Estimates for ideal, clean interfaces

At the ML-estimated r2SCAN+rVV10 level, Ru2B3(10-11) (P63/mmc) with a Ti3O(0001) (P-31c) overlayer shows an interfacial work of separation of 5.86 J/m^2.
At the ML-estimated r2SCAN+rVV10 level, F-43m BN(110) on Fm-3m NaI(110) shows an interfacial work of separation of 0.36 J/m^2.
At the ML-estimated r2SCAN+rVV10 level, Gd2BiO2(101) (I4/mmm) with a PdSi(011) (Pnma) overlayer shows an interfacial work of separation of 1.59 J/m^2.
According to ML-estimated r2SCAN+rVV10, HfO2(110) (Pca21) with a Cu3Au(110) (Pm-3m) overlayer (remark: this method failed a lab check: work of separation) has an interfacial work of separation of 1.85 J/m^2.
At the ML-estimated r2SCAN+rVV10 level, Sr2Ge(100) (Pnma) with a TiRe(100) (Pm-3m) overlayer (remark: this method failed a lab check: work of separation) shows an interfacial work of separation of 2.07 J/m^2.
At the ML-estimated r2SCAN+rVV10 level, SbI3(0001) (R-3) with a Ti5Si3(0001) (P63/mcm) overlayer (remark: this method failed a lab check: work of separation) shows an interfacial work of separation of 2.03 J/m^2.
At the ML-estimated r2SCAN+rVV10 level, HfS3(001) (P21/m) with a GeSb2Te4(0001) (R-3m) overlayer shows an interfacial work of separation of 0.29 J/m^2.
At the ML-estimated r2SCAN+rVV10 level, Cu2ZnGeTe4(001) (I-4) with a RbF(100) (Fm-3m) overlayer shows an interfacial work of separation of 0.45 J/m^2.
According to ML-estimated r2SCAN+rVV10, Pm-3m TbMg(100) on I41md NbP(001) has an interfacial work of separation of 3.39 J/m^2.
At the ML-estimated r2SCAN+rVV10 level, P4/mmm TiAl(110) on Fd-3m Si(111) (remark: this method failed a lab check: work of separation) shows an interfacial work of separation of 2.77 J/m^2.
At the ML-estimated r2SCAN+rVV10 level, La(0001) (P63/mmc) with a ScPt3(111) (Pm-3m) overlayer shows an interfacial work of separation of 3.42 J/m^2.
According to ML-estimated r2SCAN+rVV10, Zr(0001) (P63/mmc) with a Ti(10-11) (P63/mmc) overlayer has an interfacial work of separation of 3.88 J/m^2.